Learned estimates of DFT results for materials that may not exist.

Mg3Sc2Zn6Hg3S15 (P-1) by ML-r2SCAN+rVV10 -> directionally averaged lattice thermal conductivity κl at 300 K for a monoisotopic composition (Peierls–Boltzmann equation, r2SCAN) 1.70 W/m·K
TiNbAs (P-62m) by ML-r²SCAN -> formation energy from the elements -0.80 eV/atom
In2AsP (P-4m2), O on P's site by ML-HSE06 (remark: further charges may be stable) -> trap level Et − Ev (0/1+) 0.86 eV
tetragonal HfO2(100)/X1-La2SiO5(10-1) heterojunction by ML-r2SCAN+rVV10 with HSE06 band edges -> valence band discontinuity ΔEv (positive if higher in HfO2) 0.03 eV
MoHf2O6 (C2/c), (110) surface, from the bulk band edges by ML-HSE06 -> ionization potential 5.83 eV
SrVNi2 (Cmcm) by ML-PBEsol -> estimated band gap 0.00 eV
SrMg30ZnO32 (P-1) by ML-r2SCAN+U -> mh* 5.2 m₀
Ba3Sc2P4 (C2/c), Sc on the Ba site (Sc_Ba) by ML-DD-RSH-CAM (remark: further charges may be stable) -> trap level Et − Ev (1-/0) 2.04 eV
BiRhS (P213), F on S's site by ML-HSE06 (remark: further charges may be stable) -> trap level Et − Ev (0/1+) 0.90 eV
Li4Tl3Si3O12Br(110) (P-43n), from the bulk band edges by ML-HSE06 -> ionization potential 8.10 eV
NbBe2C2(01-13) (P-3m1) by ML-r²SCAN -> vacuum work function 3.86 eV
Al (Fm-3m), dilute Mn solute by ML-r²SCAN -> heat of solution with respect to the pure elemental solute -0.61 eV
Zn2GaPN4 (I-4), vacancy on the N sublattice (V_N) by ML-r2SCAN with HSE06 band edges (remark: further charges may be stable) -> trap level Et − Ev (0/1+) 2.53 eV
V2NiRh3 (Cmmm) by ML-r²SCAN -> bulk modulus B0 247 GPa
Ca2Rh3Ir (P6_3/mmc), neutral vacancy on the Ir sublattice (V_Ir), under iridium-rich conditions by ML-r²SCAN -> ΔEf 1.75 eV
Gd3TiTl5Zn (C2/c) by ML-r2SCAN, from the Fermi surface -> average Drude plasma frequency 2.47 eV
BiAs3Se6 (R-3m), As vacancy by ML-r2SCAN+rVV10 with HSE06 band edges (remark: further charges may be stable) -> trap level Et − Ev (1-/0) 0.01 eV
In7AlP8 (F-43m), P self-interstitial (P_i) by ML-r2SCAN+rVV10 with HSE06 band edges (remark: further charges may be stable) -> trap level Et − Ev (1-/0) 1.22 eV
IrGe (P213), (100) surface by ML-r²SCAN -> vacuum work function 4.72 eV
rhombohedral Bi4Se3(0001) on cubic Ge(111), lattice match 3 by ML-r2SCAN+rVV10 (remark: this method failed a lab check) -> separation work 0.89 J/m2
BaSn2O3 (Pcca), (101) surface, from the bulk band edges by ML-r2SCAN+rVV10 -> ionization potential 4.41 eV
Ru3Nb/ZrO2 stack, interfacial oxygen 7 nm⁻² by ML-r²SCAN (remark: a learned potential made the glass) -> work per unit area to separate the interface without relaxation 2.89 J/m2
Tl2ZrBr2Cl4 (C2/m) by ML-r2SCAN+rVV10 -> estimated band gap 3.31 eV
Sr12Ta2Rh6O27 (P-1) by ML-HSE06 -> estimated band gap 0.48 eV